Machine-learning estimates (not first-principles results):

Crystal; Symmetry; System; Theory; Remark; Result
Mn2VS3(010); Cm; -; ML-r2SCAN+rVV10; -; specific surface energy 0.9 J m⁻²
HfSb2O7; Pnnm; hydrogen in an interstitial position (H_i); ML-HSE06; further charges may be stable; (+/0) level relative to the valence band maximum 3.3 eV